1. film of Ga(010) on HfO2(111) (baddeleyite structure): ML-r2SCAN+rVV10 with HSE06 band edges n-type SBH 1.72 eV
2. Fe2MnSnO6 in R3, no. 146: ML-HSE06 estimated bandgap 2.33 eV
3. I-4 Zr3Te(100) on Pnma PbCl2(001): ML-r2SCAN+rVV10 with HSE06 band edges (remark: this method failed a lab check) n-type SBH 0.81 eV
4. BaSrZn2O2Se2 in P3m1, no. 156, N_{Se}, in the growth limit that most favours this defect: ML-r2SCAN with HSE06 band edges (remark: further charges may be stable) defect formation energy with EF halfway between the VBM and CBM 2.43 eV
5. NaTa3O8 in C2/c, no. 15, (10-1) facet: ML-r2SCAN VBM depth below vacuum 7.77 eV
6. Al0.5625Ga0.4375As0.0625P0.9375/Al0.3125Ga0.6875As0.5625Sb0.4375 heterojunction, strained to InP (001): ML-HSE06 + SOC (remark: this method failed a lab check) CBO (Al0.3125Ga0.6875As0.5625Sb0.4375 relative to Al0.5625Ga0.4375As0.0625P0.9375) 0.37 eV
7. melt-quenched amorphous Mo53N39Ti8: ML-r2SCAN (remark: a learned potential made the glass; the modulus is about 15% above a fully relaxed glass's) E-modulus 216 GPa
8. Mg2Po3Te7Se in P-1, no. 2: ML-r2SCAN+rVV10 isotopically pure average lattice thermal conductivity at 300 K (r2SCAN, BTE) 1.05 W/(m·K)
9. H-terminated diamond(110)–TaSi2 interface: ML-r2SCAN interfacial energy σ 1.40 J m-2
10. PbBi2O4 in P1, no. 1, (011) facet: ML-r2SCAN VBM depth below vacuum 4.91 eV
11. LaY2Pt9 in R-3m, no. 166: ML-r2SCAN compression modulus 183 GPa
12. Ag3SbSe4 in Pmn21, Te on Sb's site, in the growth that favours it most: ML-r2SCAN+rVV10 with HSE06 band edges (remark: further charges may be stable) defect formation energy with EF halfway between the VBM and CBM 0.83 eV
13. AgBeAlO3 in P-1, no. 2, (001) facet: ML-r2SCAN VBM depth below vacuum 4.86 eV
14. Ag3Ni3TiS8 in R-3m: ML-r2SCAN (remark: without LO-TO splitting) highest-frequency Γ mode without LO–TO splitting 357 cm-1
15. film of Os(0001) on SnO2(101) (rutile type): ML-r2SCAN+rVV10 with HSE06 band edges n-type SBH 0.25 eV
16. SrCaCdAs2 in Cmc21: ML-HSE06 estimated bandgap 1.39 eV
17. LaAlO3 in Pnma, no. 62, (001) facet, from the bulk band edges: ML-r2SCAN+U VBM depth below vacuum 6.65 eV
18. melt-quenched amorphous 54ZnO–25WO3–21SiO2 (mol%): ML-r2SCAN+rVV10 (remark: a learned potential made the glass) density 5.17 g/cm^3
19. Mg2SnGeN4 in I-4, no. 82: ML-HSE06 estimated bandgap 2.96 eV
20. Mg3MnSb6Se9S4 in P1, no. 1, N_{S}, in the growth limit that most favours this defect: ML-r2SCAN+rVV10 with HSE06 band edges (remark: further charges may be stable) defect formation energy with EF halfway between the VBM and CBM 2.24 eV
21. SrCN2 in P63/mmc, at 300 K: ML-r2SCAN κ_lat without phonon-isotope scattering 6.9 W/(m·K)
22. amorphous P0.6Al0.4O2.1 on GaN: ML-r2SCAN with hybrid band edges (remark: a learned potential made the glass; this method failed a lab check) CBO (P0.6Al0.4O2.1 relative to GaN) 4.39 eV
23. amorphous Mg82Sc18 oxide: an ML model of a learned potential density 3.17 g/cm^3
24. Pm-3m NiAl(110) on Pm-3m Na3OCl(100), fit 4: ML-r2SCAN+rVV10 with HSE06 band edges (remark: this method failed a lab check) n-type SBH 0.55 eV
25. ZrTiV in P6_3/mmc, no. 194, (21-30) facet: ML-r2SCAN work function Φ 3.89 eV
26. HfZrO4 in P-1, no. 2, Hf_Zr + Zr_Hf antisite pair, charge: 0: ML-r2SCAN ΔE for site exchange of a nearby atom pair 0.02 eV
27. amorphous Co89Hf11 oxide: ML-r2SCAN with HSE06's shift (remark: a learned potential made the glass; this method failed a lab check) estimated optical band gap (Tauc) 3.77 eV
28. Zr4GeC2Sb in P-6m2, no. 187: ML-r2SCAN Drude plasma frequency 4.45 eV
29. Th(AsO4)F in C2/m: ML-r2SCAN (remark: without LO-TO splitting) highest-frequency Γ mode without LO–TO splitting 940 cm-1
30. Sc3CoC4 in Immm, no. 71, (100) facet: ML-RPBE RPBE adsorption energy of OH -2.04 eV
31. RbGd2H2S2 in R-3m, no. 166: ML-r2SCAN compression modulus 50.2 GPa
32. KSrBP2O8 in Cc, no. 9: ML-r2SCAN CBM effective mass 0.54 m₀